Machine-learning estimates, not calculations

Q: What does ML-estimated r2SCAN+rVV10 give for a film of pentatitanium trisilicide (10-10) on bismuth iridate (110)?
A: The ideal work of separation is 5.56 J/m².

Task: estimate the ML-estimated r2SCAN+rVV10 result for a film of Co2MnAl(111) on Mo2GaC(0001).
Answer: ideal work of separation 5.07 J/m²

Q: What does ML-estimated r2SCAN+rVV10 give for a film of platinum(110) on sodium iodide (110) (remark: this method failed a lab check: work of separation)?
A: The ideal work of separation is 1 J/m².

Task: estimate the ML-estimated r2SCAN+rVV10 result for a film of gallium phosphide (110) on strontium nitride iodide (11-20).
Answer: ideal work of separation 0.68 J/m²

Task: estimate the ML-estimated r2SCAN+rVV10 result for a film of niobium-tin(100) on titanium(10-11).
Answer: ideal work of separation 4.07 J/m²

Q: What does ML-estimated r2SCAN+rVV10 give for Cmcm KCuO2(110) on Imma BaPbO3(110)?
A: The ideal work of separation is 0.64 J/m².

Task: estimate the ML-estimated r2SCAN+rVV10 result for a film of PrMg2(100) on cubic lanthanum(110).
Answer: ideal work of separation 1.74 J/m²

Task: estimate the ML-estimated r2SCAN+rVV10 result for the dimolybdenum nitride (001)–cobalt(0001) interface (remark: this method has passed no lab check, and failed one on pairs that react).
Answer: ideal work of separation 3.66 J/m²

Q: What does ML-estimated r2SCAN+rVV10 give for a film of barium stannate (100) on xenon(100)?
A: The ideal work of separation is 0.25 J/m².

Q: What does ML-estimated r2SCAN+rVV10 give for a film of AlInAs2(112) [zincblende (110)] on copper indium diselenide (110)?
A: The ideal work of separation is 1.34 J/m².

Q: What does ML-estimated r2SCAN+rVV10 give for a film of ditantalum boride (001) on cubic copper(I) iodide (100) (remark: this method failed a lab check: work of separation)?
A: The ideal work of separation is 2.02 J/m².

Task: estimate the ML-estimated r2SCAN+rVV10 result for a film of cubic cesium lead bromide (100) on lead zirconate (001).
Answer: ideal work of separation 1.02 J/m²

Q: What does ML-estimated r2SCAN+rVV10 give for Pm-3m YZn(110) on Fm-3m TiN(100)?
A: The ideal work of separation is 2.03 J/m².

Q: What does ML-estimated r2SCAN+rVV10 give for a film of SrNbO3(101) on Cr3C(011)?
A: The ideal work of separation is 3.47 J/m².

Task: estimate the ML-estimated r2SCAN+rVV10 result for Pnnm CrB4(100) on P63/mmc NiAs(10-10).
Answer: ideal work of separation 2.93 J/m²

Task: estimate the ML-estimated r2SCAN+rVV10 result for a film of β-Co(110) on zirconium nitride (100).
Answer: ideal work of separation 2.68 J/m²